AlV$_3$Co$_2$O$_{12}$(100) slab (space group I$\bar{4}$, #82)
functional: ML-r2SCAN+rVV10
ionization energy: 7.92 eV

Ga5GeAs3Te (space group P1)
functional: ML-r2SCAN and r2SCAN+rVV10
ε$_s$: 14.7

Pd$_2$Rh$_3$Al$_2$ (space group Ibam, #72)
functional: ML-DFT (r2SCAN)
E$_f$: -0.58 eV atom⁻¹

Sr2FeSbO6 (space group I4/m), (112) surface
functional: ML-DFT (r2SCAN)
ionization energy: 5.87 eV

amorphous Ti38Hf33C29 oxide
functional: ML-r2SCAN+rVV10
remark: a learned potential made the glass
Young's modulus E: 99 GPa

C$_5$H$_8$O$_5$Zn (space group P2$_1$/c, #14), point defect Zn$_\text{H}$, in the growth that favours it most
functional: ML-r2SCAN+rVV10 with HSE06 band edges
remark: further charges may be stable
formation energy (E$_F$ = E$_g$/2): 2.43 eV

Cd$_3$BeS$_4$ (space group P$\bar{4}$3m, #215), point defect Mg$_\text{Cd}$
functional: ML-r2SCAN with HSE06 band edges
remark: further charges may be stable
acceptor ionization energy (0/1-): 3.24 eV

Mn$_2$(IO$_4$)Cl (space group Pna2$_1$, #33), one chlorine and one oxygen atom with their lattice sites swapped, charge: 0
functional: ML-r2SCAN+U
defect formation energy E$_{form}$ of a closely spaced antisite pair: 2.36 eV

a-Ga–Ge–Te (16 at.% Ga, 49 at.% Ge and 35 at.% Te)
functional: ML-r2SCAN+rVV10
remark: a learned potential made the glass
density: 5.40 g/cm^3

a-As–Sb–S (13 at.% As, 22 at.% Sb and 65 at.% S)
functional: ML-hybrid DFT (HSE06)
remark: a learned potential made the glass
predicted electronic band gap ignoring tail states: 2.27 eV

BaPd2Zn (space group R-3m)
functional: ML-DFT (r2SCAN)
E$_f$: -0.59 eV atom⁻¹

KTaO3/NaTa0.5Sb0.5O3 on SrZrO3(001)
functional: an ML model of a dielectric-dependent hybrid + spin-orbit coupling
remark: this method failed a lab check
VBO (KTaO$_3$ − NaTa$_{0.5}$Sb$_{0.5}$O$_3$): 0.35 eV